Machine-learning estimates, not calculations

With ML-predicted r2SCAN+rVV10, we obtain for I41md TaAs(103) on I-42d CuInS2(110) (remark: this method failed a lab check: work of separation) an interfacial work of separation of 0.72 J m⁻².

Calculations on the NbB2(0001)/Mn2Au(110) interface with ML-predicted r2SCAN+rVV10 yield an interfacial work of separation of 3.81 J m⁻².